These calculated values have been blurred a little, so none is exact

| crystal | case | functional | remark | result |
|---|---|---|---|---|
| 4H-silicon carbide | vacancy-mediated nitrogen diffusion on the carbon sublattice, charge state -1 | approximate r2SCAN | - | migration barrier (within the (0 0 1) plane) 4.18 eV |
| diamond-cubic silicon | interstitial antimony diffusion, charge state +1 | approximate HSE06 | In r2SCAN a form with the displaced host atom further from the guest, or the host further rearranged, lies up to 0.3 eV below the lowest compact form | migration barrier (in all three dimensions) 0.85 eV |